BiHfSbO6 in P21212, No. 18 was studied in ML-DD-r²SCANH with spin-orbit coupling, where its predicted bandgap equals 4.21 eV.

Within ML-hybrid DFT (HSE06), Ba3SrIn in Pmma, No. 51 is found to have a predicted bandgap of 0.00 eV.

Ag2RuXeF11 in P1, No. 1 was studied in ML-hybrid DFT (HSE06), where its predicted bandgap equals 1.43 eV.

Within ML-hybrid DFT (HSE06), SrCaV2O7 in P21/c, No. 14 is found to have a predicted bandgap of 5.00 eV.

Within ML-hybrid DFT (HSE06), Zn3InAsS3 in Pmm2 is found to have a predicted bandgap of 1.83 eV.

Within ML-DD-RSH-CAM with spin-orbit coupling, Sr2Al4HgTe3Se6 in Pnma, No. 62 is found to have a predicted bandgap of 2.82 eV.

Within ML-hybrid DFT (HSE06), GeZrO3 in Cmmm is found to have a predicted bandgap of 2.10 eV.

Ba2Ge2Te3 in R-3m, No. 166 was studied in ML-HSE06 with spin-orbit coupling, where its predicted bandgap equals 0.79 eV.

NiPdSe3 in P21/m, No. 11 was studied in ML-hybrid DFT (HSE06), where its predicted bandgap equals 0.00 eV.

Within ML-hybrid DFT (HSE06), NiPa2O6 in P-31m, No. 162 is found to have a predicted bandgap of 4.43 eV.

Within ML-hybrid DFT (HSE06), Li3IrH6 in Fm-3m, No. 225 is found to have a predicted bandgap of 4.66 eV.

LaSc3CuSeClO9 in P-1, No. 2 was studied in ML-hybrid DFT (HSE06), where its predicted bandgap equals 2.75 eV.